Estimates for ideal, clean interfaces

| crystal | method | remark | interfacial work of separation [J/m²] |
|---|---|---|---|
| Ca(111)/TiSi2(010) (C49 structure) stack | ML-predicted r²SCAN+rVV10 | this method has passed no lab check, and failed one on pairs that react | 2 |
| cubic Mo3Ga(110)/cubic ZrRh3(100) interface | ML-predicted r²SCAN+rVV10 | - | 5.3 |
| orthorhombic Ag2BaSnS4(100)/tetragonal TlInSe2(100) interface | ML-predicted r²SCAN+rVV10 | - | 0.7 |
| tetragonal V8N(100)/orthorhombic SrZrO3(010) interface | ML-predicted r²SCAN+rVV10 | this method failed a lab check: work of separation | 2.4 |
| tetragonal YSi2(103)/fcc Pd(110) interface | ML-predicted r²SCAN+rVV10 | - | 4.1 |
| tetragonal AgInS2(110)/tetragonal MgSiAs2(110) interface | ML-predicted r²SCAN+rVV10 | - | 1.4 |
| WC-type MoP(10-10)/fcc Ni(100) interface | ML-predicted r²SCAN+rVV10 | - | 4.3 |
| P63/mmc Nb2GaC(0001) on Cmcm YSi(001) | ML-predicted r²SCAN+rVV10 | - | 3.1 |
| P63/mmc Mg(10-11) on I-4 ZnAl2Te4(100) | ML-predicted r²SCAN+rVV10 | this method failed a lab check: work of separation | 0.8 |
| Sn(100) on Y-ended YB2(11−21) (aluminium diboride structure) | ML-predicted r²SCAN+rVV10 | this method has passed no lab check, and failed one on pairs that react | 1.9 |
| P42/mnm MnO2(110) on Fm-3m KCl(110) | ML-predicted r²SCAN+rVV10 | - | 0.6 |
| hexagonal Be(10-11)/Cu3Au-type PaIr3(100) interface | ML-predicted r²SCAN+rVV10 | - | 5.1 |
| tetragonal TiGa3(001)/cubic CoO(100) interface | ML-predicted r²SCAN+rVV10 | this method failed a lab check: work of separation | 1.3 |
| Fm-3m LuS(100) on Pm-3m MgPd(100) | ML-predicted r²SCAN+rVV10 | - | 2.3 |
| hexagonal TiSe(10-10)/chalcopyrite CuBS2(110) interface | ML-predicted r²SCAN+rVV10 | this method failed a lab check: work of separation | 0.6 |
| hexagonal Pd2Si(0001)/hexagonal SrPd5(0001) interface | ML-predicted r²SCAN+rVV10 | - | 3.8 |
| W(110)/Pt-terminated PtCoO2(0001) (delafossite structure) stack | ML-predicted r²SCAN+rVV10 | this method has passed no lab check, and failed one on pairs that react | 6.9 |
| tetragonal Mo3B2(110)/hexagonal MoS2(0001) interface | ML-predicted r²SCAN+rVV10 | this method failed a lab check: work of separation | 1.7 |
| hexagonal ZrNi3(10-11)/rock-salt LaBi(100) interface | ML-predicted r²SCAN+rVV10 | - | 2.3 |
| tetragonal NbP(101)/monoclinic TaAs2(20-1) interface | ML-predicted r²SCAN+rVV10 | - | 2.1 |
| tetragonal CdSnAs2(101)/tetragonal MgF2(100) interface | ML-predicted r²SCAN+rVV10 | - | 0.3 |
| P21/m NbSe3(001) on Fm-3m Pb(110) | ML-predicted r²SCAN+rVV10 | - | 0.7 |
| rhombohedral Ni3C(10-14)/hexagonal Ru7B3(11-20) interface | ML-predicted r²SCAN+rVV10 | - | 4.7 |
| cubic NdSe(100)/orthorhombic BaAg2(011) interface | ML-predicted r²SCAN+rVV10 | - | 0.7 |